Within ML-r2SCAN+U+rVV10, RbNiBr3 (P63/mmc) is found to have an elastic tensor component C12 of 14 GPa.
Within ML-r²SCAN, Ca4EuO10Al3 (Cm, monoclinic) is found to have an elastic tensor component C12 of 91 GPa.
Within ML-r2SCAN+rVV10, Sr10Si6Ni5As4Rh5 (I4/mmm) is found to have an elastic tensor component C12 of 48 GPa.
Within ML-r²SCAN, Rh9CrW2 (P4/mmm, tetragonal) is found to have an elastic tensor component C12 of 196 GPa.
Within ML-r²SCAN, Cu8Fe56LaGe3 (P2/m, monoclinic) is found to have an elastic tensor component C12 of 113 GPa.
Pt2Sc2Sr (I4/mmm, tetragonal) was studied in ML-r²SCAN, where its elastic tensor component C12 equals 66 GPa.
Bi2Fe2BaN4F18 (R-3, rhombohedral) was studied in ML-r2SCAN+rVV10, where its elastic tensor component C12 equals 16 GPa.
Yb(OH)3 (P63/m) was studied in ML-r²SCAN, where its elastic tensor component C12 equals 54 GPa.
CuGeWO6 (P-31c, trigonal) was studied in ML-r2SCAN+U, where its elastic tensor component C12 equals 153 GPa.
Ni3Sr2O5 (Cmmm, orthorhombic) was studied in ML-r²SCAN, where its elastic tensor component C12 equals 87 GPa.
CrMgTeO6 (P-31c, trigonal) was studied in ML-r2SCAN+U, where its elastic tensor component C12 equals 137 GPa.
Bi2Ni6Zr6LaSb3 (Cmcm, orthorhombic) was studied in ML-r²SCAN, where its elastic tensor component C12 equals 66 GPa.
MgSr2P2 (Cmc21, orthorhombic) was studied in ML-r2SCAN+rVV10 and r2SCAN, where its elastic tensor component C12 equals 32 GPa.
Ba3Ca5MgSb3P3 (C2) was studied in ML-r2SCAN+rVV10 and r2SCAN, where its elastic tensor component C12 equals 24 GPa.
Within ML-r²SCAN, Au2OsZr (P4/nmm, tetragonal) is found to have an elastic tensor component C12 of 156 GPa.
Within ML-r²SCAN, Ag3CuY17N3 (P2/c, monoclinic) is found to have an elastic tensor component C12 of 40 GPa.
MoTeSe4 (C2/m, monoclinic) was studied in ML-r2SCAN+rVV10, where its elastic tensor component C12 equals 17 GPa.
Ru2TmRa3O9 (P63/mmc, hexagonal) was studied in ML-r²SCAN, where its elastic tensor component C12 equals 88 GPa.
RhVAlHf3 (F-43m, cubic) was studied in ML-r²SCAN, where its elastic tensor component C12 equals 104 GPa.
PbCaLa2O6 (P321, trigonal) was studied in ML-r²SCAN, where its elastic tensor component C12 equals 96 GPa.
Within ML-r²SCAN, Ir3Sr2SbGe4 (P-4m2, tetragonal) is found to have an elastic tensor component C12 of 79 GPa.
Within ML-r²SCAN, NbPt4Ag (Fm-3m, cubic) is found to have an elastic tensor component C12 of 189 GPa.
Within ML-r2SCAN+rVV10, NaTi2Cd2Bi7 (P4/mmm) is found to have an elastic tensor component C12 of 41 GPa.
Mg7Mn2BeTe16 (I41/amd) was studied in ML-r²SCAN, where its elastic tensor component C12 equals 30 GPa.
TiCrSc2P4 (P2/m, monoclinic) was studied in ML-r²SCAN, where its elastic tensor component C12 equals 55 GPa.
Ir3Ni2Fe3 (Pmmm, orthorhombic) was studied in ML-r²SCAN, where its elastic tensor component C12 equals 196 GPa.
Within ML-r²SCAN, ZrClO4 (Cm, monoclinic) is found to have an elastic tensor component C12 of 30 GPa.
Within ML-r²SCAN, Cu4RuSc5 (P4/mmm, tetragonal) is found to have an elastic tensor component C12 of 74 GPa.
PdCoFe (F-43m, cubic) was studied in ML-r²SCAN, where its elastic tensor component C12 equals 158 GPa.
Within ML-r²SCAN, CrAc3O6 (P2/m, monoclinic) is found to have an elastic tensor component C12 of 98 GPa.
Within ML-r2SCAN+rVV10, Ba2NiRhNb4 (Amm2) is found to have an elastic tensor component C12 of 47 GPa.
Within ML-r²SCAN, V5MoPt4 (R3m) is found to have an elastic tensor component C12 of 134 GPa.